Estimates, from a fitted model

# ML-estimated band-gap energy [electron volts]; ML-estimated melting temperature [kelvins]; ML-estimated shear modulus [GPa]
BaZn2N2 | 1.4 1507 54
Cs3CdI3Cl8 | 2.6 615 5.9
KLaGeSe4 | 2.5 1188 12.4
AsFeSe4 | 1.0 843 18.3
CsLaCl4 | 7.0 1036 10.3
Se2C | 3.1 288 2.85
Ag2VO2(SbO4) | 2.2 1037 25.1
Ga2O2.2Se0.8 | 2.8 1529 36.4
Sr2B0.7Fe0.3N2F | 2.3 1470 29.8
Nd2.25Sm0.75WCl3O6 | 3.5 1656 47.9
GaSbSe0.3 | 0.73 926 28.5
CoIr2S4 | 0.79 1591 55
Ba2Cd0.7Zn0.3Se3 | 2.6 1483 21.4
CdSI | 2.5 850 12.5
FeSe0.19S0.81 | 0.76 1369 31.1
cubic Cd0.94Be0.06In2S4 (space group Fd-3m, no. 227) | 2.3 1383 24.7
Ge0.38Sn0.62O2 | 3.9 1808 111
Na2CdGe1.33Hf0.67S6 | 2.8 1089 14.4
FeP2O4 | 3.0 958 29.6
NiS0.9Te0.1 | 0.24 1313 48.7
orthorhombic GeRh2O4 (space group Pnma, no. 62) | 2.0 1593 64
RbHgPS3 | 2.8 748 9.6
BaSrI4O12 | 4.2 937 17.7
Ti0.03Ge0.97O2 | 4.6 1398 58